These calculated values have been blurred a little, so none is exact

approximate HSE06 hybrid DFT run on β-Ga2O3, sulfur–lithium complex (S_O–Li_i) (remark: S_O–Li_i(+5) may not be converged; S_O(+4) may not be converged; the host may rearrange around S_O(+4)) finished: Eb (> 0 is attractive) for S_O (q = +4) + Li_i (q = +1) → (S_O–Li_i) (q = +5) = -0.58 eV
approximate HSE06 hybrid DFT run on m-HfO2, niobium–sulfur complex (Nb_Hf–S_O) (remark: some electrons of Nb_Hf–S_O(-2) may be the host's own; a level of Nb_Hf–S_O may be missing) finished: Eb (> 0 is attractive) for Nb_Hf (q = -1) + S_O (q = -1) → (Nb_Hf–S_O) (q = -2) = 0.64 eV
approximate HSE06 hybrid DFT run on GaN, aluminum–iron complex (Al_Ga–Fe_Ga) finished: Eb (> 0 is attractive) for neutral pair from neutral constituents = -0.15 eV
approximate HSE06 hybrid DFT run on alpha-Al2O3 (R-3c), zirconium–zirconium complex (Zr_Al–Zr_Al) finished: Eb (> 0 is attractive) for Zr_Al (q = 0) + Zr_Al (q = +1) → (Zr_Al–Zr_Al) (q = +1) = 0.69 eV
approximate HSE06 hybrid DFT run on Si, tellurium–silicon complex (Te_Si–Si_i) (remark: the host may rearrange around Te_Si–Si_i(0)) finished: Eb (> 0 is attractive) for Fermi level at the conduction band minimum = 2.14 eV
approximate HSE06 hybrid DFT run on baddeleyite (ZrO2), lanthanum–nitrogen complex (La_Zr–N_O) finished: Eb (> 0 is attractive) for neutral pair from neutral constituents = 2.24 eV
approximate HSE06 hybrid DFT run on 4H-SiC, beryllium–beryllium complex (Be_Si–Be_Si) (remark: Be_Si–Be_Si can rearrange into a lower defect) finished: Eb (> 0 is attractive) for Be_Si (q = -1) + Be_Si (q = 0) → (Be_Si–Be_Si) (q = -1) = 0.14 eV
approximate HSE06 hybrid DFT run on InGaZnO4 (P2/m), W on In's site next to a vacancy of Zn, an ordered alloy (remark: W_In(+3) may not be converged) finished: Eb (> 0 is attractive) for Fermi level in the middle of the gap = 2.39 eV